Neural-network predictions (not first-principles results):

Q: What does ML-DFT-r2SCAN give for NiCoLa₄ (Pmc2₁)?
A: The predicted band gap is 0.00 eV.

Q: What does ML-DFT-r2SCAN give for Sr₂Ge₂O (Pnma)?
A: The predicted band gap is 0.78 eV.

Task: estimate the ML-r²SCAN+rVV10 result for ScAgTl₂Cl₆ (R3̄).
Answer: predicted band gap 3.40 eV

Task: estimate the ML-r²SCAN+rVV10 result for ScCeO₂I₂ (P4mm).
Answer: predicted band gap 0.63 eV

Task: estimate the ML-DFT-r2SCAN result for MgSc6CO (Fmm2).
Answer: predicted band gap 0.00 eV

Q: What does ML-DFT-r2SCAN give for Zn₂Y₇Te₂ (Imm2)?
A: The predicted band gap is 0.00 eV.

Q: What does ML-DFT-r2SCAN give for Cr₂Al₃Sc₄Ca₄Ge₃ (Pmmn)?
A: The predicted band gap is 0.00 eV.

Task: estimate the ML-r²SCAN+rVV10 result for C₇H₅NO₄ (P1̄).
Answer: predicted band gap 2.60 eV